Approximate values from a learned model for known or invented materials (not first-principles results)

1. CaGeO3 (space group Cmcm), neutral O vacancy, O-rich: ML-r²SCAN formation energy 4.99 eV
2. Eu4S3 (space group R-3m): ML-r2SCAN+rVV10 formation energy -2.13 eV per atom